Machine-learning estimates, not calculations

{"formula": "beta-Ga2O3", "case": "first-neighbour pair formed by one Be atom in place of a host Ga atom and an interstitial N atom", "xc": "ML-estimated HSE06", "binding energy (positive if they attract) (Be_Ga(-1) + N_i(+2) → Be_Ga–N_i(+1)) [eV]": 1.91}